Estimated by a model fitted to DFT

TiO2, Cu(Ti) diffusing via V(Ti) in the -6 charge state, anatase / ML-r2SCAN / migration barrier: 2.01 eV
Sc2O3 in Ia-3, As migration by the interstitial mechanism, bixbyite, charge +5 / estimated r2SCAN / long-range migration barrier: 2.19 eV
C, Nb substituting C and migrating via a C vacancy carrying total charge +1, diamond-cubic / ML-HSE06 / migration barrier: 9.82 eV
ZrO2, N_O-V_O pair carrying total charge -1, tetragonal / ML-estimated r2SCAN / hopping barrier for long-range diffusion: 2.28 eV
LaAlO3 in R-3c, migration of interstitial Ge, rhombohedral, charge +4 / ML-r2SCAN / rate-limiting migration barrier: 1.74 eV
ZnS, +2 state of the interstitial Hf atom, zinc-blende / estimated r2SCAN / energy barrier for diffusion (excluding formation): 1.29 eV
zinc-blende ZnTe, Ti_Zn-V_Zn pair carrying total charge -1 / ML-predicted r2SCAN / energy barrier for diffusion (excluding formation): 1.42 eV
HfO2 in Pca21, interstitial B, q = -3, polar orthorhombic / ML-estimated r2SCAN / rate-limiting migration barrier: 1.32 eV
rutile SnO2, substitutional C on the Sn sublattice diffusing with a Sn vacancy in charge state -4 / estimated r2SCAN / energy barrier for diffusion (excluding formation): 2.34 eV
GaN, Fe_Ga + V_Ga complex, q = +2, wurtzite / ML-r2SCAN / migration barrier: 2.83 eV
HfSiO4, interstitially diffusing Mo carrying total charge 0, zircon-type / ML-HSE06 / diffusion barrier: 0.99 eV
bixbyite Y2O3, As_O bound to a nearest-neighbour O vacancy in charge state -1 / estimated r2SCAN / rate-limiting migration barrier: 2.98 eV